None of the values below was calculated or measured; each is a machine-learned estimate of what the named method would yield. Some random noise has been added.

At the surrogate HSE06 hybrid DFT level, the binding energy Eb (energy released on pairing) for neutral pair from neutral constituents for a C–Zn defect pair (C_Si–Zn_i) in zinc-blende GeSi (No. 216, ordered arrangement of the alloy atoms) is about 0.8 eV.
[surrogate HSE06 hybrid DFT] The vacancy-dopant cluster binding energy (amount by which the neutral cluster lies below all its isolated neutral parts) for a vacancy whose nearest neighbours include two Se and two S in α-germanium is 8.3 eV.
Q: What is the surrogate HSE06 hybrid DFT E$_{bind}$ (neutral pair from neutral constituents, energy released on pairing) for Te on O's site next to W on Si's site in Si2N2O (Cmc21)? A: about 1.1 eV.
The surrogate HSE06 hybrid DFT functional places the pair binding energy for neutral pair from neutral constituents (energy cost of separating the pair) for Ni on Zn's site next to interstitial Ti in wurtzite ZnO (P63mc) at 3.40 eV.
Turning to As on Hf's site next to interstitial C in monoclinic HfO2 (P21/c), the surrogate HSE06 hybrid DFT binding energy (positive if they attract) (between neutral defects) amounts to 3.9 eV.
Surrogate r²SCAN+rVV10 puts the interfacial work of separation for Ag(111)/CaMoO4(112) with F at a dose of 5.0e14 cm^-2 between film and substrate (remark: this method failed a lab check: a work of adhesion's change between two substrates) at 1.15 J/m^2.
We report the surrogate HSE06 hybrid DFT Eb (positive = bound) for neutral defects for a nearest-neighbor C_i–Au_i pair in ordered Hf0.5Zr0.5O2 (Pc, ordered alloy phase) as 1.2 eV.
With exchange and correlation described by surrogate r2SCAN meta-GGA, the solute segregation energy (energy with the dopant at its preferred interface site less that with it in the semiconductor) for the Sc interstitial at the interface that Si(100) forms with a-SiO1.22N0.52 (remark: an idealized interface; a learned potential made the glass) is about -1.7 eV.
As for a defect pair of Pt in an interstitial position and Co in an interstitial position in zinc-blende SiGe (No. 216, ordered arrangement of the alloy atoms), the E_b for neutral pair from neutral constituents (> 0 is attractive) with surrogate HSE06 hybrid DFT comes out at about 1.0 eV.
In this work, the association energy for neutral defects (positive means attraction) for a defect pair of cadmium on the cerium site and a lithium interstitial defect (Cd_Ce–Liᵢ) in ceria (CeO₂) (#225) at the surrogate HSE06 hybrid DFT level is 3.61 eV.
For reference, the surrogate HSE06 hybrid DFT interstitial trapping energy (energy before capture minus energy after, neutral charge states throughout) for one Hf atom in an interstitial position attached to the Al2V complex in diamond-cubic Ge (Fd-3m) is 2.8 eV.
For the Al_Si substitutional defect at the interface between TaPt2 and Si(100) (remark: an idealized interface), the interface segregation energy (referenced to the dopant inside the semiconductor, negative if the best interface site attracts it) at the surrogate r2SCAN meta-GGA level of theory is -1.80 eV.
Using surrogate r2SCAN meta-GGA, we find that the segregation energy (negative when the best interface site is more stable than a site inside the semiconductor) for the S-on-Ge substitution located at the Ge(111)/TaSi2 boundary (remark: an idealized interface) is about -1.7 eV.
For the binding energy E_b (neutral pair from neutral constituents, > 0 is attractive) of a complex of a Ba substitutional and a Sc substitutional in Si-I, surrogate HSE06 hybrid DFT yields 2.5 eV.
This section concerns the gold–ruthenium complex (Au<sub>Al</sub>–Ru<sub>La</sub>) in rhombohedral LaAlO<sub>3</sub>, whose binding energy (positive if they attract) (between neutral defects) in surrogate HSE06 hybrid DFT is 0.7 eV.
